Machine-learning estimates, not calculations

tetragonal Ta<sub>2</sub>Se(001) on a tetragonal Nb<sub>5</sub>Se<sub>4</sub>(110) substrate by ML-r2SCAN+rVV10 -> interface separation energy 0.61 J/m2
CuPd(110) on MoSi-ended Mo3Si(001) (A15 structure) by ML-r2SCAN+rVV10 (remark: this method has passed no lab check, and failed one on pairs that react) -> work of interfacial separation per unit area 3.92 J/m2
I4/mmm MoSi2(001) on Imma BaAg2(011) by ML-r2SCAN+rVV10 -> interface separation energy 1.75 J/m2
P63/mmc MgMoN2(10-10) on P63/mmc LiNbO2(0001) by ML-r2SCAN+rVV10 -> interface separation energy 1.07 J/m2
Pm-3m YbIn(111) on Fm-3m Ir(111) by ML-r2SCAN+rVV10 -> interface separation energy 3.4 J/m2
Fm-3m PtIn2(110) on Pmn21 Ag3PS4(010) by ML-r2SCAN+rVV10 (remark: this method failed a lab check: work of separation) -> interface separation energy 0.85 J/m2
cubic MgAg(110) on a tetragonal W<sub>5</sub>Si<sub>3</sub>(100) substrate by ML-r2SCAN+rVV10 -> interface separation energy 2.09 J/m2
orthorhombic Hf<sub>3</sub>AlN(001) on a cubic Pd<sub>3</sub>Sn(111) substrate by ML-r2SCAN+rVV10 -> interface separation energy 3.39 J/m2
hexagonal ZnS(10-10) on an orthorhombic Bi<sub>2</sub>O<sub>2</sub>S(110) substrate by ML-r2SCAN+rVV10 -> interface separation energy 0.65 J/m2
monoclinic HfSe<sub>3</sub>(001) on a tetragonal BiOF(001) substrate by ML-r2SCAN+rVV10 -> interface separation energy 0.31 J/m2
I4/mcm Hf2Ge(112) on R-3m La2GeI2(0001) by ML-r2SCAN+rVV10 (remark: this method failed a lab check: work of separation) -> interface separation energy 0.59 J/m2
rhombohedral CuCrO<sub>2</sub>(1-102) on a tetragonal NdOCl(001) substrate by ML-r2SCAN+rVV10 -> interface separation energy 0.52 J/m2
cubic Mg<sub>2</sub>Si(110) on an orthorhombic Ba<sub>5</sub>Sb<sub>4</sub>(201) substrate by ML-r2SCAN+rVV10 -> interface separation energy 1.07 J/m2
tetragonal MoSi<sub>2</sub>(101) on a rhombohedral RbPrSe<sub>2</sub>(0001) substrate by ML-r2SCAN+rVV10 (remark: this method failed a lab check: work of separation) -> interface separation energy 0.41 J/m2
Fm-3m KF(100) on Fm-3m Rb2TeCl6(111) by ML-r2SCAN+rVV10 -> interface separation energy 0.24 J/m2
cubic LaCd(110) on a tetragonal PbClF(001) substrate by ML-r2SCAN+rVV10 (remark: this method failed a lab check: work of separation) -> interface separation energy 1.06 J/m2